* CuSbSe (Pmn21): ML-r2SCAN ΔH_f (incl. SOC) -0.11 eV per atom
* VAgP₂Se₃S₃ (P2₁, no. 4): ML-HSE06 sub-bandgap reflectance 0.191